ML estimates for real and hypothetical materials

[ML-HSE06 with spin–orbit coupling] junction between MgS₀.₂₅Te₀.₇₅ and Al₀.₃₇₅Ga₀.₆₂₅Sb on InP(001) (remark: this method failed a lab check): CBO (Al₀.₃₇₅Ga₀.₆₂₅Sb relative to MgS₀.₂₅Te₀.₇₅) = -0.17 eV
[ML-HSE06 with spin–orbit coupling] junction between Al₀.₃₁₂₅Ga₀.₆₈₇₅N and In₀.₂₅Ga₀.₇₅N on GaN(0001) (remark: this method failed a lab check): CBO (In₀.₂₅Ga₀.₇₅N relative to Al₀.₃₁₂₅Ga₀.₆₈₇₅N) = -1.03 eV